# Properties predicted by machine learning

With ML-r2SCAN with HSE06's shift, we obtain for amorphous Te75Ti20La5 oxide (remark: a learned potential made the glass; this method failed a lab check) an estimated Tauc gap of 3.57 eV.

Calculations on a-Ti0.49Hf0.39Nb0.12O2.06 with ML-r2SCAN with HSE06's shift (remark: a learned potential made the glass; this method failed a lab check) yield an estimated Tauc gap of 4.15 eV.

With ML-r2SCAN with HSE06's shift, we obtain for amorphous SnGeTeSe (atomic ratio Sn:Ge:Te:Se = 9:51:20:20) (remark: a learned potential made the glass; this method failed a lab check) an estimated Tauc gap of 0.41 eV.

Calculations on amorphous Si–Mg–O–N (23.2 at.% Si, 17.5 at.% Mg, 50.5 at.% O and 8.9 at.% N) with ML-r2SCAN with HSE06's shift (remark: a learned potential made the glass; this method failed a lab check) yield an estimated Tauc gap of 5.51 eV.